- monoclinic Pt2SnS6 [#12], H at an interstitial site, under the most favorable growth conditions for the defect: ML-r2SCAN+rVV10 with HSE06 band edges (remark: further charges may be stable) midgap formation energy 1.11 eV
- orthorhombic GeMoO5 [#60], P atom occupying an O lattice site: an ML model of the study of a defect (r2SCAN+rVV10, against HSE06's band edges) (remark: further charges may be stable) defect formation energy for a midgap Fermi level, minimized over the allowed atomic chemical potentials 3.93 eV
- orthorhombic MgCa2O3 [#62], Ca vacancy, under the most favorable growth conditions for the defect: ML-r2SCAN with HSE06 band edges (remark: further charges may be stable) midgap formation energy 0.03 eV
- monoclinic SrGa2As2 [#14], Sr self-interstitial, under the most favorable growth conditions for the defect: ML-r2SCAN+rVV10 with HSE06 band edges (remark: further charges may be stable) midgap formation energy 3.22 eV
- orthorhombic RbNa2BO3 [#59], Ca atom occupying a Rb lattice site, under the most favorable growth conditions for the defect: ML-r2SCAN with HSE06 band edges (remark: further charges may be stable) midgap formation energy 0.41 eV
- orthorhombic AgInZrS4 [#74], Ag on the S site, under the most favorable growth conditions for the defect: ML-r2SCAN+rVV10 with HSE06 band edges (remark: further charges may be stable) midgap formation energy 0.69 eV
- Al2Ag9Sb3S9O6 [P-1], S vacancy, in the growth that favours it most: ML-r2SCAN+rVV10 with HSE06 band edges (remark: further charges may be stable) midgap formation energy 0.87 eV
- CaSnTeO6 [P312], Sn vacancy, in the growth that favours it most: ML-r2SCAN with HSE06 band edges (remark: further charges may be stable) midgap formation energy 7.20 eV